Wherever a method is named below, the value is a machine-learned estimate of what it would give, not a calculation or measurement. Some random noise has been added.

System: Te on the Si sublattice at an interface site in the TiN/Si(001) stack (remark: an idealized interface); functional: ML-r2SCAN; segregation energy (final minus initial energy as the dopant leaves the semiconductor interior for the best interface site): about -2.7 eV.
The ML-HSE06 result for the association energy (> 0 is attractive) for neutral pair from neutral constituents of tungsten on the germanium site adjacent to hydrogen on the silicon site in zinc blende SiGe (F-43m, no. 216, an ordered alloy) is 2.4 eV.
The association energy for neutral pair from neutral constituents (positive = bound) for substitutional silver neighboring substitutional sulfur (Ag_Si–S_Si) in diamond cubic elemental silicon (Fd-3m), according to ML-HSE06, is about 2.4 eV.
Note on the Mg-O pair (Mg_Si–Oᵢ) in zinc blende Si₀.₅Ge₀.₅ (atomically ordered alloy): complex binding energy for neutral pair from neutral constituents (positive means attraction) with ML-HSE06 is about 0.7 eV.
The table lists the ML-r2SCAN segregation energy (minimum dopant energy over interface sites minus its energy within the semiconductor) for a single Ge atom replacing Si at the interface of Si(110) with an overlayer of PtTe$_2$ (remark: an idealized interface) as 0.0 eV.
For an interface between V$_3$Si and Ge(001) containing one F atom in an interstitial position (remark: an idealized interface), we find the ML-r2SCAN segregation energy per atom (most stable interface position minus a position inside the semiconductor) to be about -1.5 eV.
Method: ML-r2SCAN; property: film-substrate work of separation (including relaxation, with the impurity remaining on the surface where it is more stable); structure: In(101)/C54-type TiSi$_2$(010) with a sheet density of 6.2e14 Cl atoms per cm² between film and substrate (remark: not checked against measurements); value: 0.5 J m-2.
Within the ML-HSE06 approximation, the E_bind (isolated defects minus complex) for neutral defects for Se on N's site next to interstitial Cu in wurtzite GaN (P63mc) takes the value about 0.3 eV.
For interstitial Au added to the SeV complex in elemental silicon-I (remark: all defects neutral), ML-HSE06 gives the incremental interstitial binding energy as 4.81 eV.
Note that the ML-r2SCAN+rVV10 relaxed work of separation for TiN(001) bonded to BaO-terminated BaTiO$_3$(001) with a sheet density of 5.0e14 Mg atoms per cm² in between (remark: this method failed a lab check: a work of adhesion's change between two substrates) is 0.8 J m-2.
In this work, the segregation energy (negative when the best interface site is more stable than a site inside the semiconductor) for Al at a site normally held by Si where V$_3$Ir (relaxed from COD 1523683) meets Si(001) (remark: an idealized interface) at the ML-r2SCAN level is -1.15 eV.
The table lists the ML-r2SCAN work of adhesion (energy per area to part the interface into relaxed surfaces, leaving the impurity where the energy is lower) for Be(0001)/KBr(110) with 3.9e14 S atoms per square centimetre between film and substrate (remark: not checked against measurements) as about 0.0 J m-2.
In ML-r2SCAN+rVV10, the relaxed work of separation (cost per unit area of detaching the film, with the impurity on the more favourable face) associated with the Au(111)/Ni$_2$Si(210) boundary decorated with 6.4 atoms/nm² of B (remark: this method has passed no lab check, and failed one on pairs that react) is 2.5 J m-2.
Method: ML-r2SCAN; property: relaxed work of separation (impurity left on the energetically preferred surface); structure: Rh(111) in contact with IrO$_2$(110) across an interface containing Cl at a coverage of 0.10 ML (remark: not checked against measurements); value: 1.07 J m-2.
System: the Ga-Si pair (GaLa–SiO) in hexagonal La2O3 (P-3m1, #164); functional: ML-HSE06; association energy (energy released on pairing) for neutral defects: 1.6 eV.
